These calculated values have been blurred a little, so none is exact.

Approximate DFT-HSE06 | Ge_i diffusion in zircon-type hafnium silicate (I4_1/amd, net charge 0) (remark: The lowest form's or the saddle's largest moves, in the smaller cell and then in HSE06, add up to over 0.8 Å, so HSE06's value is less sure) | ΔEm ([0 0 1] direction) | 0.5 eV
System: B migration by the interstitial mechanism in ZrO2 (P21/c, monoclinic, charge +3); functional: approximate DFT-r2SCAN; ΔEm ([0 0 1] direction): about 0.9 eV.
Result for P migration by the interstitial mechanism in BAs (F-43m, zinc-blende, charge +1), approximate DFT-HSE06 level, migration energy (Em) for three-dimensional transport: about 1.3 eV.
Based on approximate DFT-r2SCAN, the migration energy (Em) for three-dimensional transport for Ti_i diffusion in silicon (singly positive, unpaired electrons: 3) is estimated at about 2.0 eV.
As for Na_i diffusion in bulk 2H-molybdenum disulfide (P6_3/mmc, singly positive) (remark: r2SCAN's barrier changed by -0.16 eV from the smaller supercell to the larger, so it may not be converged in the cell's size), the 2D migration barrier in the (0 0 1) plane with approximate DFT-r2SCAN comes out at 1.29 eV.
If approximate DFT-HSE06 is used for Ar_i diffusion in rhombohedral lanthanum aluminate (R-3c, net charge 0), the resulting migration energy (Em) for three-dimensional transport is about 1.3 eV.
Estimated migration energy (Em) for three-dimensional transport for interstitial vanadium diffusion in 3C-silicon carbide (F-43m, doubly positive, unpaired electrons: 3) (remark: If the spin changes on the way, to 1 unpaired electrons, the barrier in r2SCAN could be as low as 2.49 eV; If the spin changes on the way, to 1 unpaired electrons, the barrier in HSE06 could be as low as 2.58 eV) (approximate DFT-r2SCAN): about 3.01 eV.
Approximate DFT-r2SCAN predicts the 2D migration barrier in the (0 0 1) plane for Br migration by the interstitial mechanism in La2O3 (P-3m1, hexagonal, charge +1) to be 1.86 eV.
The table lists the approximate DFT-r2SCAN migration energy (Em) for three-dimensional transport for H_i diffusion in fluorite-type nickel disilicide (Fm-3m) (remark: The final single points moved r2SCAN's barrier by +0.24 eV, so it depends on the k-points, or on which electronic state a run finds) as 0.25 eV.
Modelling P_i diffusion in ordered ferroelectric Hf0.5Zr0.5O2 (Pc, net charge +5) (remark: r2SCAN's barrier changed by -0.33 eV from the smaller supercell to the larger, so it may not be converged in the cell's size) with approximate DFT-r2SCAN, one finds that the ΔEm ([1 0 0] direction) is 1.49 eV.
The migration energy (Em) for three-dimensional transport that approximate DFT-r2SCAN assigns to Li_i diffusion in tetragonal strontium titanate (I4/mcm, singly positive) is about 0.9 eV.
If you need the migration energy (Em) for three-dimensional transport for N_i diffusion in aluminum, approximate DFT-r2SCAN gives about 1.63 eV.
System: Ti_i diffusion in β-gallium oxide (C2/m, doubly positive) (remark: In r2SCAN a form with the displaced host atom further from the guest, or the host further rearranged, lies up to 0.2 eV below the lowest compact form; In r2SCAN, at the highest saddle, a mostly filled level lies 0.21 eV above the host's conduction edge, so with that method's gap the defect may not hold this charge there; The program warned of excitonic_instability at the lowest form or on the highest hop, so an electronic state may not be the lowest; At the highest saddle the closed shell isn't the lowest electronic state); functional: approximate DFT-HSE06; ΔEm ([0 0 1] direction): about 1.78 eV.
This section concerns Mn_i diffusion in zinc selenide (doubly positive, unpaired electrons: 5), whose migration energy (Em) for three-dimensional transport in approximate DFT-HSE06 is about 0.61 eV.
Estimated migration energy (Em) for three-dimensional transport for V_Nb-mediated Si_Nb diffusion in niobium (approximate DFT-r2SCAN): 1.27 eV.
Note that the approximate DFT-HSE06 2D migration barrier in the (0 0 1) plane for N_i diffusion in tetragonal tin monoxide (P4/nmm, singly negative) (remark: In r2SCAN a form with the displaced host atom further from the guest, or the host further rearranged, lies up to 0.5 eV below the lowest compact form) is about 2.01 eV.
We consider Al_i diffusion in gallium nitride (singly positive), for which the approximate DFT-r2SCAN 2D migration barrier in the (0 0 1) plane is 1.3 eV.
This section concerns Br_i diffusion in rutile tin dioxide (P4_2/mnm, singly negative) (remark: In r2SCAN a form with the displaced host atom further from the guest, or the host further rearranged, lies up to 0.5 eV below the lowest compact form), whose ΔEm ([0 0 1] direction) in approximate DFT-HSE06 is 0.30 eV.
